Estimates, from a fitted model

The ML-estimated energy gap of rhombohedral Ge₀.₉Sn₀.₁Sb₂Te₄ [R3̄m] takes the value 0.70 electron volts.
A: tetragonal O6 Y2 Zn1 [P4₂/mnm] has an ML-estimated fundamental band gap of 4.1 electron volts.
It is known that Cl2 Pb3 S2 has an ML-estimated band gap of 2.25 eV.
The ML-estimated band gap E_g associated with K2 P1 Rb1 is 0.50 eV.
Subject: orthorhombic La2 Mo1 O12 Se3 (Pnma) ML-estimated band gap
Hi, the value is 3.76 electron volts.
Cs2 Ge1 Mn1 Se4 — ML-estimated band gap: 2.3 eV
Exercise 4. Use the fact that the ML-estimated bandgap of Cl2 Ge3 S9 Sr4 is 2.7 eV.
Properties of Bi3 I1 In2 S7
ML-estimated E_g: 2.2 eV
OK so Ca1 O10 Sb6 has an ML-estimated band gap of 3.1 eV.
Worth remembering: monoclinic Bi1 Br1 Cd1 Te2 (space group C2/m) has an ML-estimated band gap of 1.17 electron-volts.
Er2 S5 Zr1 possesses an ML-estimated bandgap of 1.45 eV.
Furthermore, hexagonal Br3 Cd1 K1 (P6₃/mmc) exhibits an ML-estimated bandgap of 4.01 eV.
Cs1 Ga5 S8 displays an ML-estimated band gap of 3.44 eV.
As discussed, the ML-estimated band gap energy of Dy1 Ge1 Rb1 Se4 is 2.20 eV.
Room-temperature ML-estimated band gap E_g of Al1 Sr2 Te5 Y1: 0.07 eV
A: Zn0.93Hg0.07Se has an ML-estimated band gap E_g of 2.34 eV.